# ML estimates for real and hypothetical materials (not first-principles results)

According to ML-HSE06 on a learned potential's paths, interstitial Cu diffusion in Cu₆Rb₄Ge₅S₁₅ (Pm) (ion charge: 1, path: the easiest) has a migration barrier of 0.29 eV.

At the ML-r2SCAN+rVV10 on a learned potential's paths level, vacancy-mediated Be self-diffusion in beryllium sulfide (BeS) (P3₂21) (ion charge: 2, path: the easiest) shows a migration barrier of 1.06 eV.

According to ML-HSE06 on a learned potential's paths, interstitial Zn diffusion in ordered ZnTe₀.₇₅S₀.₂₅ (P4̄3m) (ion charge: 2, path: the easiest) has a migration barrier of 0.50 eV.

At the ML-r2SCAN on a learned potential's paths level, vacancy-mediated O self-diffusion in Nb₆Li₁₁O₁₄ (Fd3̄m) (path: the easiest) shows a migration barrier of 1.92 eV.